Machine-learning estimates, not calculations

P63/mmc Tc(0001) on Pm-3n Mo3Si(111) by estimated r2SCAN+rVV10 → W_sep 5.41 J m⁻²
R3̄m RbDyS₂(101̄1)/Pnma LaAsTe(001) by estimated r2SCAN+rVV10 → W_sep 0.87 J m⁻²